Machine-learning estimates, not calculations

Compound & Method & Remark & Result \\
\hline
film of monoclinic tantalum ditelluride (20$\bar{1}$) on cubic lutetium monosulfide (100) & ML-r²SCAN+rVV10 & - & work of separation per unit area 0.98 J m⁻² \\
Pnma BaH2(001) on I4/mmm Bi2O2Se(112) & ML-r²SCAN+rVV10 & - & work of separation per unit area 0.92 J m⁻² \\
I4/m Hf5Te4(100) on Fm-3m ScAs(100) & ML-r²SCAN+rVV10 & - & work of separation per unit area 0.41 J m⁻² \\
film of cubic lutetium monosulfide (100) on tetragonal strontium molybdate (001) & ML-r²SCAN+rVV10 & this method failed a lab check: work of separation & work of separation per unit area 1.5 J m⁻² \\
film of orthorhombic Ti$_{6}$Ge$_{5}$(010) on rhombohedral RbHoO$_{2}$(10$\bar{1}$4) & ML-r²SCAN+rVV10 & this method failed a lab check: work of separation & work of separation per unit area 1.31 J m⁻² \\
I4/m Nb5Te4(110) on Fm-3m ThN(100) & ML-r²SCAN+rVV10 & - & work of separation per unit area 1.35 J m⁻² \\
film of rhombohedral Ba$_{2}$NF(10$\bar{1}$4) on rhombohedral NaInS$_{2}$(10$\bar{1}$4) & ML-r²SCAN+rVV10 & - & work of separation per unit area 1.02 J m⁻² \\
P63/mmc Hf2S(0001) on P-62m TaN(10-11) & ML-r²SCAN+rVV10 & - & work of separation per unit area 4.55 J m⁻² \\
film of tetragonal pentavanadium trisilicide (100) on cubic lead telluride (110) & ML-r²SCAN+rVV10 & this method failed a lab check: work of separation & work of separation per unit area 2.24 J m⁻² \\
film of cubic VTc(111) on cubic vanadium(110) & ML-r²SCAN+rVV10 & - & work of separation per unit area 5.17 J m⁻² \\
film of monoclinic Cu$_{6}$Sn$_{5}$(110) on cubic titanium carbide (100) & ML-r²SCAN+rVV10 & - & work of separation per unit area 1.99 J m⁻² \\
film of cubic lead titanate (100) on hexagonal copper scandium oxide (11$\bar{2}$0) & ML-r²SCAN+rVV10 & - & work of separation per unit area 1.49 J m⁻² \\
beryllium(0001)/yttrium orthovanadate (110) (zircon type) interface & ML-r²SCAN+rVV10 & this method failed a lab check: a work of adhesion's change between two substrates & interface separation energy 0.96 J m⁻² \\
film of rhombohedral strontium cyanamide (01$\bar{1}$2) on cubic YNiSb(110) & ML-r²SCAN+rVV10 & - & work of separation per unit area 1.06 J m⁻² \\
film of tetragonal molybdenum dioxide (101) on rhombohedral Al$_{6}$Ge$_{5}$(10$\bar{1}$1) & ML-r²SCAN+rVV10 & this method failed a lab check: work of separation & work of separation per unit area 2.12 J m⁻² \\
I4/mcm Zr2Ni(211) on P63/mmc WB2(0001) & ML-r²SCAN+rVV10 & - & work of separation per unit area 5.31 J m⁻² \\
film of cubic HfRu(100) on rhombohedral HgIn(10$\bar{1}$4) & ML-r²SCAN+rVV10 & - & work of separation per unit area 3.28 J m⁻² \\
film of tetragonal Nb$_{21}$S$_{8}$(100) on orthorhombic barium bromide (001) & ML-r²SCAN+rVV10 & this method failed a lab check: work of separation & work of separation per unit area 0.9 J m⁻² \\
palladium(111)/rhodium silicide (110) (FeSi type) interface & ML-r²SCAN+rVV10 & this method has passed no lab check, and failed one on pairs that react & interface separation energy 3.82 J m⁻² \\
film of hexagonal SrP(10$\bar{1}$0) on cubic strontium fluoride (110) & ML-r²SCAN+rVV10 & - & work of separation per unit area 0.92 J m⁻² \\
film of tetragonal titanium hydride (112) on hexagonal La$_{10}$Si$_{8}$O$_{3}$(10$\bar{1}$0) & ML-r²SCAN+rVV10 & - & work of separation per unit area 1.96 J m⁻² \\
C2/m Ti8Se3(001) on Pbam Ca2SnO4(111) & ML-r²SCAN+rVV10 & this method failed a lab check: work of separation & work of separation per unit area 2.46 J m⁻² \\
film of cubic potassium chloride (110) on rhombohedral CuRhO$_{2}$(10$\bar{1}$4) & ML-r²SCAN+rVV10 & - & work of separation per unit area 0.48 J m⁻² \\
film of tetragonal Ta$_{5}$Ge$_{3}$(110) on hexagonal molybdenum phosphide (10$\bar{1}$1) & ML-r²SCAN+rVV10 & - & work of separation per unit area 4.03 J m⁻² \\
film of orthorhombic SrSi$_{6}$N$_{8}$(010) on cubic sodium selenide (111) & ML-r²SCAN+rVV10 & - & work of separation per unit area 0.44 J m⁻² \\
I4/mcm V5Si3(100) on Pmmn Ag3Sn(001) & ML-r²SCAN+rVV10 & - & work of separation per unit area 2.65 J m⁻² \\
film of tetragonal BaNb$_{4}$O$_{6}$(001) on cubic hafnium carbide (100) & ML-r²SCAN+rVV10 & - & work of separation per unit area 1.22 J m⁻² \\
film of cubic niobium iron antimonide (110) on cubic indium phosphide (110) & ML-r²SCAN+rVV10 & - & work of separation per unit area 2.47 J m⁻² \\
film of orthorhombic AlInN$_{2}$(110) [wurtzite (10-10)] on tetragonal strontium molybdate (101) & ML-r²SCAN+rVV10 & - & work of separation per unit area 1.11 J m⁻² \\
film of cubic MgCu$_{2}$(110) on cubic Ca$_{3}$SnO(110) & ML-r²SCAN+rVV10 & this method failed a lab check: work of separation & work of separation per unit area 1.83 J m⁻² \\
film of hexagonal terbium(0001) on orthorhombic CaTi$_{2}$O$_{4}$(021) & ML-r²SCAN+rVV10 & - & work of separation per unit area 3.21 J m⁻² \\
I4/mcm Ta2Si(112) on Pmmn Cu3Al(100) & ML-r²SCAN+rVV10 & - & work of separation per unit area 3.48 J m⁻² \\